Estimates for ideal, clean interfaces

ML-estimated r2SCAN+rVV10 run on Rh(111)–WSi2(001) interface (remark: this method has passed no lab check, and failed one on pairs that react) finished: ideal work of separation = 5.1 J m-2
ML-estimated r2SCAN+rVV10 run on BaCl2(100) covered by Hf2Si(001) (remark: this method failed a lab check: work of separation) finished: ideal work of separation = 0.9 J m-2
ML-estimated r2SCAN+rVV10 run on ScF3(110) covered by TbZn(110) (remark: this method failed a lab check: work of separation) finished: ideal work of separation = 0.9 J m-2
ML-estimated r2SCAN+rVV10 run on HfSi2(010) covered by TiC(100) finished: ideal work of separation = 2.6 J m-2
ML-estimated r2SCAN+rVV10 run on Im-3m Nb(100) on Pm-3m MgPd(111) finished: ideal work of separation = 3.5 J m-2
ML-estimated r2SCAN+rVV10 run on Fm-3m SrO(100) on Cmcm SnSe(111) finished: ideal work of separation = 0.7 J m-2
ML-estimated r2SCAN+rVV10 run on PtCoO2(0001) covered by TaN(11-20) [P-6m2] finished: ideal work of separation = 5.9 J m-2
ML-estimated r2SCAN+rVV10 run on monoclinic MoO2(100) covered by Mg(0001) finished: ideal work of separation = 1.9 J m-2
ML-estimated r2SCAN+rVV10 run on Ca3WO6(10-1) covered by rhombohedral BaTiO3(11-20) finished: ideal work of separation = 2.3 J m-2
ML-estimated r2SCAN+rVV10 run on SrMg2N2(0001) covered by Bi2Ru2O7(111) (remark: this method failed a lab check: work of separation) finished: ideal work of separation = 2 J m-2
ML-estimated r2SCAN+rVV10 run on Ho(0001) covered by Mo5Ge3(110) finished: ideal work of separation = 3.5 J m-2
ML-estimated r2SCAN+rVV10 run on AlB2-type YSi2(11-20) covered by Fe(100) finished: ideal work of separation = 3.5 J m-2
ML-estimated r2SCAN+rVV10 run on Bi(0001)–ZrSi(111) interface (remark: this method has passed no lab check, and failed one on pairs that react) finished: ideal work of separation = 0.9 J m-2
ML-estimated r2SCAN+rVV10 run on P63/mmc MnAs(10-10) on P21/c Pb2O3(100) (remark: this method failed a lab check: work of separation) finished: ideal work of separation = 1.4 J m-2
ML-estimated r2SCAN+rVV10 run on ScRh3(100) covered by TiTe2(0001) finished: ideal work of separation = 1.9 J m-2
ML-estimated r2SCAN+rVV10 run on Nb5Te4(100) covered by NiMnSb(111) finished: ideal work of separation = 1.2 J m-2
ML-estimated r2SCAN+rVV10 run on LiPb(10-11) covered by Nb4N5(001) finished: ideal work of separation = 1.7 J m-2
ML-estimated r2SCAN+rVV10 run on BP(111)B covered by ZrSe2(0001) finished: ideal work of separation = 0.5 J m-2
ML-estimated r2SCAN+rVV10 run on MoB(001) covered by CoGa3(100) finished: ideal work of separation = 3.1 J m-2
ML-estimated r2SCAN+rVV10 run on CuAu(101)–rutile-structured SiO2(100) interface (remark: this method failed a lab check: a work of adhesion's change between two substrates) finished: ideal work of separation = 0.4 J m-2
ML-estimated r2SCAN+rVV10 run on BaS(100) covered by Nb2GaC(0001) (remark: this method failed a lab check: work of separation) finished: ideal work of separation = 1.4 J m-2
ML-estimated r2SCAN+rVV10 run on NiSi(001) covered by Ta3Al2C(100) finished: ideal work of separation = 3.9 J m-2
ML-estimated r2SCAN+rVV10 run on HfSe2(0001) covered by Co2B(101) (remark: this method failed a lab check: work of separation) finished: ideal work of separation = 1 J m-2
ML-estimated r2SCAN+rVV10 run on Pa-3 PdSb2(111) on P6322 BaAl2O4(0001) (remark: this method failed a lab check: work of separation) finished: ideal work of separation = 0.9 J m-2